Machine-learning estimates, not calculations

crystal	method	remark	result
cubic SrO(100)/trigonal Te(10-10) junction	ML-estimated r2SCAN+rVV10	-	work of separation (WoS) 0.43 J/m²
ζ-Fe2N-type V2C(111)–Ag(111) interface	ML-estimated r2SCAN+rVV10	this method has passed no lab check, and failed one on pairs that react	interfacial cleavage energy 2.39 J/m²
Fm-3m CrN(100) on Fm-3m BaS(100)	ML-estimated r2SCAN+rVV10	-	work of separation (WoS) 0.79 J/m²
L10 MnPt(110)/orthorhombic Sr2Nb2O7(010) junction	ML-estimated r2SCAN+rVV10	this method failed a lab check: work of separation	work of separation (WoS) 1.09 J/m²
fluorite-type NiSi2(110)/orthorhombic SrRuO3(010) junction	ML-estimated r2SCAN+rVV10	-	work of separation (WoS) 2.53 J/m²
Pnma Co2Si(001) on I4/mcm CuAl2(101)	ML-estimated r2SCAN+rVV10	-	work of separation (WoS) 3.65 J/m²
I41/amd HfSiO4(101) on P-3m1 MgBr2(0001)	ML-estimated r2SCAN+rVV10	-	work of separation (WoS) 0.39 J/m²
α-Ti3SiC2(0001)/tetragonal WB(001) junction	ML-estimated r2SCAN+rVV10	-	work of separation (WoS) 5.33 J/m²
monoclinic Ta2Se3(10-1)/tetragonal TlAlF4(001) junction	ML-estimated r2SCAN+rVV10	this method failed a lab check: work of separation	work of separation (WoS) 0.21 J/m²
cubic LuS(100)/cubic V3Si(110) junction	ML-estimated r2SCAN+rVV10	-	work of separation (WoS) 2.29 J/m²
P-3m1 HfS2(0001) on I-42m Cu2HgSiTe4(103)	ML-estimated r2SCAN+rVV10	-	work of separation (WoS) 0.28 J/m²
kagome CoSn(10-10)/rhombohedral RbNdSe2(10-11) junction	ML-estimated r2SCAN+rVV10	this method failed a lab check: work of separation	work of separation (WoS) 0.78 J/m²